# Learned estimates of DFT results for possibly hypothetical materials

[ML-PBEsol] Cr₂Al₄SiB₂ (space group Cmmm): phonon-limited resistivity at 300 K = 33 μΩ cm
[ML-r²SCAN+rVV10 with HSE06 band edges] Pt3Sn(111) on HfO2(210) (polar orthorhombic hafnia structure): electron barrier = 3.2 eV
[ML-HSE06, on the structure from r²SCAN] ScAlFe3Cu5O10 (space group P-1): electronic permittivity in HSE06 = 5.6
[ML-r²SCAN with HSE06 band edges] Bi2TiTeO8 (space group P-1), interstitial Bi, in the growth that favours it most (remark: further charges may be stable): formation energy with Fermi level in mid gap = 3.3 eV